Machine-learning estimates, not calculations

At the ML-predicted HSE06 level, the K_i–C_Hf center in polar orthorhombic HfO2 (Pca21) shows an association energy for C_Hf[4-] + K_i[1-] → (C_Hf-K_i)[5-] (positive if bound) of 2.65 eV.